Formula	Symmetry	System	Functional	Remark	Result
tetragonal Zn₃P₂(100) on a tetragonal ZnSnAs₂(110) substrate	-	-	ML-r²SCAN+rVV10 with HSE06 band edges	-	valence band lineup (Zn₃P₂ measured from ZnSnAs₂) 0.0 eV
orthorhombic ThSe₂(101)/hexagonal YSi₂(101̄0) interface	-	-	ML-r²SCAN+rVV10	this method failed a lab check	separation work 0.7 J/m2
MgO₁₀S₃	P2₁/c	-	ML-r²SCAN	-	total (electronic + ionic) dielectric constant 4.8
Ce₄NiO₂₅RaTe₈	C2/c	-	ML-r²SCAN+U	-	shear modulus μ 31 GPa
monazite-type terbium orthophosphate(111̄) surface	-	-	ML-r²SCAN	4f levels left out	VBM depth below vacuum 7.5 eV
F₃NbO₄Ru₂	P2₁/c	-	ML-HSE	-	electronic dielectric constant 7.3
interface of InAs with ZnₓMg₁₋ₓSe (x = 0.25), coherently strained to (001)-oriented InP	-	-	ML-HSE06+SOC	this method failed a lab check	valence band lineup (InAs measured from Zn₀.₂₅Mg₀.₇₅Se) 1.7 eV
Hf8ON7	Fm-3m	O and N on each other's sites, charge: 0	ML-r²SCAN	-	total energy change on exchanging the positions of two nearby atoms 0.0 eV
AgAu₅Ge	P4/mmm	-	ML-PBEsol+SOC	-	electrical resistivity at 300 K 10 μΩ cm
orthorhombic PtSi(100) deposited on hexagonal K₃P(101̄0)	-	-	ML-r²SCAN+rVV10 with HSE06 band edges	this method failed a lab check	Ec − EF at the interface 0.3 eV
ordered Ge₀.₅Si₀.₅S₂	I4̄	Ti_Si center	an ML model of the study of a defect (r²SCAN, against HSE06's band edges)	further charges may be stable	defect formation energy for a midgap Fermi level, minimized over the allowed atomic chemical potentials 0.8 eV
Cs₂H₈HgRh₂SnSr₂	Fm3̄m	-	ML-r²SCAN	-	directionally averaged lattice thermal conductivity κl at 300 K for a monoisotopic composition (Peierls–Boltzmann equation, r2SCAN) 1.4 W/m·K